Si incorporated on the Ga sublattice in CaGa2O4 [Pna2_1, #33] (optimal growth conditions for forming the defect) was studied in ML-r2SCAN with HSE06 band edges (remark: further charges may be stable), where its defect formation energy with E_F halfway between the VBM and CBM equals -0.99 eV.
W on Nb's site in KNb3O8 [Cmcm] (in the growth that favours it most) was studied in ML-r2SCAN with HSE06 band edges (remark: further charges may be stable), where its defect formation energy with E_F halfway between the VBM and CBM equals -1.51 eV.